Output of a DFT surrogate for materials that may not exist (not calculations).

Calculations on orthorhombic Rb2CuSbSe4 (Pmm2, orthorhombic) with ML-r²SCAN+rVV10 yield a B0 of 21.7 GPa.

With ML-r2SCAN, we obtain for orthorhombic Pd4SnSb3 (Imm2, orthorhombic) an E_f of -0.44 eV atom⁻¹.

With ML-r²SCAN+U and HSE06, we obtain for monoclinic K2Cu3Ag4F12 (Cm, monoclinic) a high-frequency dielectric constant ε∞ of 2.63.

With ML-r²SCAN+rVV10 with HSE06 band edges, we obtain for the Cu(001)/CaF2(110) (fluorite structure) interface an n-type Schottky barrier height of 4.24 eV.

Calculations on the Ag–Ru antisite pair in monoclinic AgRuF7 (P21/c, monoclinic) (charge: 0) with ML-r²SCAN+rVV10 yield a close anti-site pair energy of 3.04 eV.

With ML-HSE06, we obtain for hexagonal Zn2Ti3O8 (P63mc, hexagonal) an estimated energy band gap of 4.09 eV.

With ML-r2SCAN, we obtain for tetragonal Ba2Pt3CuSi4 (P-4m2, tetragonal) a B0 of 102 GPa.

Calculations on MnRhZrO5 (Pbam) with ML-r²SCAN+U yield an E_f of -2.31 eV atom⁻¹.

With ML-HSE06 + spin-orbit coupling, we obtain for the ZnxCd1−xSe (x = 0.5)–In0.5Al0.5As0.375P0.625 heterointerface, (001) orientation, at the in-plane lattice constant of InP (remark: this method failed a lab check) a valence band lineup (Zn0.5Cd0.5Se measured from In0.5Al0.5As0.375P0.625) of -0.43 eV.

With an ML model of the study of adsorption in HSE06 (starting from r²SCAN's structures), we obtain for monoclinic TiNi4GeAs3(100) (C2/m, monoclinic) a HSE06-calculated hydrogen adsorption energy ΔE_H of -0.28 eV.

Calculations on cubic Ba3MoW2O9 (Pm-3m, cubic) with ML-HSEsol yield an ε(0) of 20.1.

Calculations on orthorhombic KLa(CO3)2 (Pmc21, orthorhombic) with ML-r2SCAN yield a conduction-band effective mass of 11.0 m_e.

Calculations on tetragonal YSi2(001) on top of YAlO3(100) with ML-r²SCAN+rVV10 with HSE06 band edges (remark: this method failed a lab check) yield an n-type Schottky barrier height of 2.85 eV.

Calculations on a Ti-on-Ta substitution (Ti_Ta) in orthorhombic tantalum pentoxide (Pnma, orthorhombic) with an ML model of the study of a defect (r²SCAN+rVV10, against HSE06's band edges) (remark: further charges may be stable) yield a defect formation energy E_f (EF at midgap, most favorable chemical potentials) of 0.57 eV.

With ML-r²SCAN+rVV10, we obtain for amorphous 42.5Ga2O3-34.5In2O3-23BaO (mol%) (remark: a learned potential made the glass) a mass density ρm of 5.88 g/cc.

Calculations on Zr2InMoO6 (P21/c) with ML-r²SCAN+U yield a mh of 3.00 m_e.